# Values estimated by a neural network for real and hypothetical materials

Zn3V (space group Pm-3m) / ML-r²SCAN / plasma frequency 3.25 eV
TeO2-Bi2O3-La2O3-P2O5 glass (15.4 mol% Bi2O3, 7.1 mol% La2O3 and 5.8 mol% P2O5, balance TeO2) / ML-r2SCAN+rVV10 (remark: a learned potential made the glass) / Young's modulus 43.9 GPa
AlK3As2 (space group P-1), K self-interstitial / ML-r2SCAN+rVV10 with HSE06 band edges (remark: further charges may be stable) / transition level above valence band (+1/0) 1.01 eV
Hf0.93Bi0.07O1.965 glass / ML-r2SCAN+rVV10 (remark: a learned potential made the glass) / density 9.51 g/cm³
Mn8Ge5Bi (space group I-4) / ML-r²SCAN / plasma frequency 1.89 eV
Sc5Se4S (space group R-3m) / ML-r²SCAN / phonon-limited resistivity at 300 K 68 μΩ cm
Sr2GeF8 (space group Cm) / ML-r²SCAN / hole mass 9.0 m_e
CuGaCd2Zn4S8 (space group Cc), neutral S vacancy, S-rich regime / ML-r²SCAN / formation energy 3.09 eV